Estimated by a model fitted to DFT

Within estimated r2SCAN+rVV10, orthorhombic NiSi (001) covered by rhombohedral Pt3Te4 (0001) is found to have a work of separation of 1.11 J/m².

Within estimated r2SCAN+rVV10, orthorhombic BaAg2 (011) covered by δ-Ni2Si (001) is found to have a work of separation of 2.11 J/m².